Approximate values from a learned model.

Task: estimate the ML-r2SCAN+U+rVV10 shifted to the HSE06 gap result for Fr2TcCl6 (francium technetium chloride) in Fm-3m, No. 225.
Answer: predicted absorption onset energy minus bandgap 0.191 eV

Task: estimate the ML-r2SCAN shifted to the HSE06 gap result for Ca2TiTcO6 in P21/c.
Answer: predicted absorption onset energy minus bandgap 0.489 eV

Task: estimate the ML-r2SCAN+rVV10 shifted to the HSE06 gap result for BaLa2Ge7Se18 in P2.
Answer: predicted absorption onset energy minus bandgap 0.217 eV

Q: What does ML-r2SCAN+rVV10 shifted to the HSE06 gap give for C18H26Cl4NiO4 in P-1, No. 2?
A: The predicted absorption onset energy minus bandgap is 0.413 eV.